Within ML-r²SCAN+rVV10, Hf28SbP15S35 (space group Pmma) is found to have a R at λ = 650 nm of 34.6 %.

Within ML-r2SCAN meta-GGA, Ti2RhRu (space group P4/mmm) is found to have a R at λ = 650 nm of 50.0 %.

Within ML-r2SCAN meta-GGA, ordered Sr<sub>1.5</sub>Ca<sub>1.5</sub>V<sub>2</sub>In<sub>4</sub> (space group I4/mmm) is found to have a R at λ = 650 nm of 53.1 %.

Within ML-r2SCAN meta-GGA, Zr<sub>2</sub>BiS (space group R3m) is found to have a R at λ = 650 nm of 55.7 %.

Mg3Co2Al7 (space group C2/c) was studied in ML-r2SCAN meta-GGA, where its R at λ = 650 nm equals 59.5 %.

Within ML-r2SCAN meta-GGA, LaMg<sub>5</sub>Ag<sub>2</sub> (space group Immm) is found to have a R at λ = 650 nm of 71.4 %.

Within ML-r2SCAN meta-GGA, Pd<sub>2</sub>Ir<sub>5</sub>In (space group Pbam) is found to have a R at λ = 650 nm of 73.5 %.

Within ML-r2SCAN meta-GGA, Sr<sub>2</sub>YAl<sub>4</sub>Rh<sub>9</sub> (space group Cmmm) is found to have a R at λ = 650 nm of 59.5 %.